{"compound": "Ba2PrInSe5", "space_group": "Cmc21", "system": "(010) surface", "method": "ML-r²SCAN+rVV10", "γ_surf [J/m²]": 0.56}
{"compound": "monoclinic K2 O6 Sb2 Ti1", "space_group": "C2/m", "method": "ML-r²SCAN+rVV10", "electron effective mass [m₀]": 2.07}